1. rhombohedral Al2VRhSe7 (aluminum vanadium rhodium selenide) (R3m, No. 160), neutral Se vacancy (Vac_Se), in the selenium-rich limit: ML-r²SCAN defect formation energy 1.08 eV
2. orthorhombic Y2Ir2O7 (yttrium iridium oxide) (Pnnm, No. 58), neutral O vacancy (VO), in the oxygen-rich limit: ML-r²SCAN defect formation energy 3.36 eV
3. orthorhombic Ca-Au-Zn compound CaAuZn2 (Cmcm, No. 63), neutral Ca vacancy (VCa), in the calcium-rich limit: ML-r²SCAN defect formation energy 2.52 eV
4. monoclinic Al-Ga-Cu compound Al8Ga2Cu7 (C2/m, No. 12), neutral Cu vacancy (VCu), in the copper-rich limit: ML-r²SCAN defect formation energy 0.60 eV